Estimates from a network trained on simulations for possibly hypothetical materials (not simulated directly):

With ML-r²SCAN, we obtain for Ca3V3Ni3Ir4Au2 [P1] an ωp of 2.16 eV. With ML-r²SCAN, we obtain for U3RuO6 [Cmmm] an ωp of 1.22 eV. With ML-r²SCAN, we obtain for YMn2Ga2B [P4/mmm] an ωp of 2.91 eV. Calculations on VRu4Ga3 [Pmna] with ML-r²SCAN, from the Fermi surface yield an average plasma frequency ωp of 4.19 eV. Calculations on VRhPt2 [Amm2] with ML-r²SCAN, from the Fermi surface yield an average plasma frequency ωp of 3.29 eV. Calculations on Ba2Sr2ZnInSn4 [P4_2mc] with ML-r²SCAN yield an ωp of 2.76 eV. With ML-r²SCAN, we obtain for Y2SiGe3Pt4 [C2/m] an ωp of 4.44 eV. With ML-r²SCAN, we obtain for Nb11WB12 [Amm2] an ωp of 4.54 eV.